# A fitted model's guesses for known or invented materials (not simulated directly)

Compound & Symmetry & Theory & Longitudinal sound velocity [km s⁻¹] \\
\hline
SrNiZnP (strontium nickel zinc phosphide) & P4/nmm, #129 & ML-r²SCAN+rVV10 & 4.18 \\
SrGd4CuRuO10 & R-3m & ML-DFT (r2SCAN) & 5.27 \\
La$_3$AuGe (lanthanum gold germanide) & Pm, #6 & ML-DFT (r2SCAN) & 3.11 \\
Li6CuB4S10 & P-1 & ML-DFT (r2SCAN) & 4.76 \\
Hf$_4$YAsSe$_2$ & P2/m, #10 & ML-r²SCAN+rVV10 & 4.35 \\
TiNb$_2$FeCo$_2$Ni$_3$ & Cmc2$_1$, #36 & ML-DFT (r2SCAN) & 5.92 \\
Sr$_2$LaAlS$_5$ (strontium lanthanum aluminum sulfide) & Cmc2$_1$, #36 & ML-DFT (r2SCAN) & 4.61 \\
C$_6$H$_{21}$BN$_3$P & Cc, #9 & ML-r²SCAN+rVV10 & 3.94 \\
TaNb$_2$VTe$_8$ (tantalum niobium vanadium telluride) & R3m, #160 & ML-r²SCAN+rVV10 & 2.99 \\
Fe-Ni-Al compound FeNi$_4$Al$_3$ & P4/mmm, #123 & ML-DFT (r2SCAN) & 6.47 \\
Hf-Ti-Pd-Bi compound Hf$_3$Ti$_3$PdBi$_2$ & P4/mmm, #123 & ML-DFT (r2SCAN) & 4.03 \\
VFe4Ge2 & P42/mnm & ML-DFT (r2SCAN) & 4.97 \\
N$_{10}$H$_5$IrO$_3$ & P-1, #2 & ML-r²SCAN+rVV10 & 3.72 \\
C$_{34}$H$_{28}$CaN$_2$O$_8$Se$_2$ & C2, #5 & ML-r²SCAN+rVV10 & 3.55 \\
Li-Pt-Y compound Li$_2$PtY & F-43m, #216 & ML-DFT (r2SCAN) & 3.66 \\
C15H17AgN2O2Se & P-1 & ML-r²SCAN+rVV10 & 3.25 \\
TeAs$_3$ & R-3m, #166 & ML-r²SCAN+rVV10 & 3.23 \\
MnCo$_2$(CN)$_6$ & P-3, #147 & ML-r²SCAN+rVV10 & 5.09 \\
PbPdF$_5$ (lead palladium fluoride) & C2/c, #15 & ML-r²SCAN+U & 3.28 \\
Ag$_3$CSe$_4$ & I-42m, #121 & ML-DFT (r2SCAN) & 3.38 \\
Ca$_2$SiAsTe$_5$ & Cmc2$_1$, #36 & ML-r²SCAN+rVV10 & 3.29 \\
CuAu$_2$F$_8$ (copper gold fluoride) & P4/mcc, #124 & ML-DFT (r2SCAN) & 2.91 \\
AlNi3Sn4 & P63/mmc & ML-DFT (r2SCAN) & 4.81 \\
ordered Sr$_{0.5}$Ca$_{0.5}$CuGa & P-3m1, #164 & ML-DFT (r2SCAN) & 3.90 \\